According to ML-HSE06, CuIn2LiS4 (space group I-4) has a predicted band gap of 1.99 eV.

According to ML-HSE06, a (112)-oriented F6Ga2Mn surface (space group Pnma) (from the bulk band edges) has an ionization energy of 7.57 eV.

At the ML-r2SCAN level, dialuminium titanium pentaoxide (space group Pmma) shows a static permittivity of 15.8.

According to ML-HSE06 + SOC, the InxGa1−xAs (x = 0.5)–CdxMg1−xSe (x = 0.25) heterointerface on a (001) InP substrate (remark: this method failed a lab check) has a hole barrier from the first layer into the second of 1.48 eV.

At the ML-r²SCAN+rVV10 level, a tetragonal Ba4As2O (001)/cubic SrO (100) junction (remark: this method failed a lab check) shows a work of separation of 0.55 J/m².

According to ML-r²SCAN with hybrid band edges, the Zr0.6Al0.4O1.8/Si3Ge interface (remark: a learned potential made the glass; this method failed a lab check) has an electron barrier of 1.59 eV.

According to ML-r2SCAN, a neutral oxygen vacancy defect (VO) in B8Cr3O24Ru4Sr (space group P-1) (O-rich conditions) has a defect formation energy of 4.71 eV.

At the ML model of a dielectric-dependent hybrid + SOC level, the SrTiO3–KxNa1−xSbO3 (x = 0.5) heterointerface on a (001) SrSn0.75Ti0.25O3 substrate (remark: this method failed a lab check) shows a hole barrier from the first layer into the second of 0.72 eV.

At the ML-r²SCAN+rVV10 level, 55SnO2–17.4B2O3–16.8Al2O3–10.7WO3 glass (mol%) (remark: a learned potential made the glass) shows a Young's modulus of 104 GPa.

According to ML-r²SCAN+rVV10, FrInTe3Zn (space group I-42d) has a bulk modulus of 25.2 GPa.

According to ML-r²SCAN+rVV10, Tl (0001) deposited on ZnAl2O4 (001) (spinel type) (remark: this method failed a lab check) has a work of separation of 0.49 J/m².

According to ML-r2SCAN, amorphous SiO2/HfO2 with an oxide layer of 75% Ca and 25% V (remark: a learned potential made the glass; this method failed a lab check; the HfO2 is largely crystalline) has a threshold shift of -0.661 V.

At the ML-r2SCAN level, a neutral aluminum vacancy defect (VAl) in Al2BiRh2 (space group P-3m1) (Al-rich conditions) shows a defect formation energy of 2.27 eV.

At the ML-r2SCAN level, amorphous As73P23Sr4 oxide (remark: a learned potential made the glass) shows a static dielectric constant of 8.4.

According to ML-RPBE, a (103)-oriented B66Ba13 surface (space group P4/mmm) has an adsorption energy of H by RPBE of -0.80 eV.

At the ML-r2SCAN level, Ba3ZnTiWO9 (space group P3m1) shows a mean electron mass of 1.85 m_e.